Estimates for ideal, clean interfaces

Crystal; Theory; Remark; Work of separation W_sep [J/m²]
AlNbO4(001)/rhombohedral MoS2(0001) junction; ML-predicted r2SCAN+rVV10; -; 0.37
cubic ZnS(100)/SbI3(10-11) junction; ML-predicted r2SCAN+rVV10; -; 0.38
CaAg(111)/RuB2(100) junction; ML-predicted r2SCAN+rVV10; -; 2.47
FePt(100)/rhombohedral LaAlO3(01-12) junction; ML-predicted r2SCAN+rVV10; this method failed a lab check: work of separation; 1.59
P213 FeSi(110) on I-43d Th3P4(110); ML-predicted r2SCAN+rVV10; -; 2.83
Ir3Si(110)/TiO2(112) (I41/amd) junction; ML-predicted r2SCAN+rVV10; this method failed a lab check: work of separation; 1.96
ZrNi3(0001)/CeO2(111) junction; ML-predicted r2SCAN+rVV10; this method failed a lab check: work of separation; 1.96
Ir2Si(010)/Pd5B2(100) junction; ML-predicted r2SCAN+rVV10; -; 3.79
HoTe(100)/Ta2AlC(0001) junction; ML-predicted r2SCAN+rVV10; -; 2.29
PdF4(100)/GaF3(10-14) junction; ML-predicted r2SCAN+rVV10; -; 0.98
CaS(100)/CdCl2(0001) junction; ML-predicted r2SCAN+rVV10; -; 0.24
WC(10-10)/CrGeTe3(0001) junction; ML-predicted r2SCAN+rVV10; this method failed a lab check: work of separation; 0.5
SrAgP(10-10)/SnS(100) junction; ML-predicted r2SCAN+rVV10; -; 0.61
Fddd TiSi2(001) on Fm-3m KH(100); ML-predicted r2SCAN+rVV10; this method failed a lab check: work of separation; 0.94
Al3Sc(111) deposited on NbN(110); ML-predicted r2SCAN+rVV10; this method has passed no lab check, and failed one on pairs that react; 3.09
F-43m GaAs(111)A on Fddd RuGa2(001); ML-predicted r2SCAN+rVV10; -; 1.6